Output of a DFT surrogate for materials that may not exist (not calculations):

We ran ML-r2SCAN on Pd$_{4}$Be$_{7}$Si in I4$_{1}$/acd, #142 and found that its bulk modulus is 168 GPa.
We ran ML-PBEsol on YScAu2 in Immm and found that its resistivity at 300 K is 31.2 μΩ cm.
When Pb(001) on B-ended MoB2(0001) (rhombohedral MoB2 structure) is calculated with ML-r²SCAN+rVV10 (remark: this method failed a lab check), the work of separation is 1.42 J/m².
When RuAl/ZnTe(001) is calculated with ML-r2SCAN, the interface energy is 1.07 J/m².
We ran ML-G0W0 with spin-orbit coupling on Ti$_{3}$SnO$_{8}$ in P2/m, #10 and found that its estimated band gap is 3.52 eV.
We ran ML-r2SCAN on ZnGa2SiO6 in Cmcm (remark: without LO-TO splitting) and found that its top optical phonon is 1021 cm⁻¹.
We ran ML-r2SCAN on Li$_{4}$Zr$_{3}$N$_{5}$ in Pmm2, #25 and found that its resistivity at 300 K is 40.6 μΩ cm.
When PbTeSe$_{3}$ in Pnma, #62 is calculated with ML-r²SCAN+rVV10, the estimated band gap is 0.77 eV.
When TaNbHgO$_{6}$ in Cmce, #64 is calculated with ML-r²SCAN+D4, the bulk modulus is 156 GPa.
We ran ML-r²SCAN with HSE06's shift on 76.6HfO$_{2}$–14.3Al$_{2}$O$_{3}$–9.1TeO$_{2}$ glass (mol%) (remark: a learned potential made the glass; this method failed a lab check) and found that its estimated Tauc gap is 4.76 eV.
When Bi$_{4}$Se in R-3m, #166 is calculated with ML-r²SCAN+rVV10, the energy of formation is -0.09 eV per atom.
We ran ML-RPBE on the (010) surface of CrIn6Ga3Ni6Pd2 in Pmmm and found that its adsorption energy of HCOO by RPBE is -0.98 eV.
We ran ML-r2SCAN on Eu and Na on each other's sites in NaLa3Eu4Ti5N10 in Im-3m (charge: 0) and found that its energy to exchange two nearby atoms is 0.56 eV.
We ran ML-PBEsol on the LaAl$_{4}$(100) surface in I4/mmm, #139 and found that its surface energy is 0.95 J/m².
We ran ML-HSE06+SOC on Ge/Al0.1875Ga0.8125As0.8125Sb0.1875 on In0.625Al0.375As(001) (remark: this method failed a lab check) and found that its electron barrier from the first layer into the second is 0.27 eV.
We ran ML-r2SCAN on non-crystalline Zr$_{65}$Si$_{25}$B$_{10}$ (remark: a learned potential made the glass) and found that its formation energy is -0.46 eV/atom.
When Cu$_{8}$Si$_{3}$Ni$_{4}$Sn$_{9}$ in R3, #146 is calculated with ML-r²SCAN+rVV10, the estimated band gap is 0.00 eV.
When Cs$_{3}$La$_{4}$Cd$_{8}$CuTe$_{12}$Se$_{4}$ in Pmn2$_{1}$, #31 is calculated with ML-r2SCAN, the electronic permittivity by r2SCAN is 6.68.
We ran ML-HSE06 on Dy on Ca's site in BaCa5Te6 in C2/m (remark: further charges may be stable; 4f levels left out) and found that its transition level above valence band (+1/0) is 2.28 eV.
When AlAs/GaAs$_{0.1875}$P$_{0.5}$Sb$_{0.3125}$ (substrate: GaAs(110)) is calculated with ML-HSE06+SOC (remark: this method failed a lab check), the electron barrier from the first layer into the second is 0.25 eV.
We ran ML-r²SCAN+rVV10 on RbTbTe2 in R-3m and found that its hole mass is 0.51 m_e.
When CsDySiS$_{4}$ in P2$_{1}$2$_{1}$2$_{1}$, #19 is calculated with ML-HSE06 (remark: 4f levels left out), the estimated band gap is 3.93 eV.
We ran ML-r²SCAN+U and HSE06 on K2AgVCl6 in Pc and found that its static permittivity is 7.9.
When the Hf$_{2}$In$_{6}$MoSn$_{3}$(100) surface in Cccm, #66 is calculated with ML-r2SCAN, the work function is 4.18 eV.
We ran ML-HSE06 on Cl at the S position in zirconium trisulphide (ZrS$_{3}$) in Cmcm, #63 (remark: further charges may be stable) and found that its transition level above valence band (+1/0) is 1.72 eV.
We ran ML-r²SCAN+U on h-ScMnO$_{3}$ (300 K) and found that its isotopically pure lattice thermal conductivity is 9.1 W/(m K).
When the RbCaSF(121) surface in Pnma, #62 is calculated with ML-r2SCAN, the ionization potential is 4.09 eV.
When the (112) surface of BaIrTe2 in P4/nmm is calculated with ML-r2SCAN, the surface energy is 0.30 J/m².
We ran an ML model of a dielectric-dependent hybrid+SOC on β-(Al$_{x}$Ga$_{1-x}$)$_{2}$O$_{3}$ (x = 0.625)/β-Al$_{1.25}$In$_{0.5}$Ga$_{0.25}$O$_{3}$ (substrate: β-Al$_{0.25}$In$_{0.25}$Ga$_{1.5}$O$_{3}$(001)) (remark: this method failed a lab check) and found that its hole barrier from the first layer into the second is -0.06 eV.
When Co5Ni3B4 in Amm2 is calculated with ML-r2SCAN, the estimated band gap is 0.00 eV.
When Y$_{6}$Zn$_{7}$IrPd$_{2}$Au$_{3}$ in P-4m2, #115 is calculated with ML-r2SCAN, the plasma frequency is 3.64 eV.
When hafnium tin carbide (Hf$_{2}$SnC) in C2/m, #12 is calculated with ML-PBEsol+SOC, the resistivity at 300 K is 18.2 μΩ cm.